All values below are estimates from a machine-learned model of what the named method would give, not calculations or measurements. Some random noise has been added.

The segregation energy per dopant atom obtained with ML-estimated r²SCAN for the Al_i defect at the buried interface of ZrSi₂-covered SiGe(001) (remark: an idealized interface) is about -2.1 eV.
According to ML-estimated r²SCAN, the dopant segregation energy for the Sc_i defect at an interface site in the NiAs₂/Ge(001) stack (remark: an idealized interface) equals about -2.9 eV.
If you need the energy of segregation (dopant at the optimal interface site minus dopant in the semiconductor) for a single Zn atom replacing Si in the interfacial region of Hf₂Au/Si(110) (remark: an idealized interface), ML-estimated r²SCAN gives -1.4 eV.
The bulk-to-interface transfer energy (dopant energy at the best interface site minus that in the semiconductor) that ML-estimated r²SCAN assigns to one Cl atom in an interstitial position at the interface of Hf₃Si₂ on Ge(111) (remark: an idealized interface) is -3.9 eV.
We consider the N-on-Si substitution in the interfacial region of Pb (fcc)/SiGe(110) (remark: an idealized interface), for which the ML-estimated r²SCAN dopant segregation energy is -1.9 eV.
For a system consisting of N on the Ge sublattice at the boundary between Ge(001) and a film of Sn (remark: an idealized interface), the ML-estimated r²SCAN segregation energy (best interface site versus semiconductor bulk, negative values favour pile-up) is -1.6 eV.
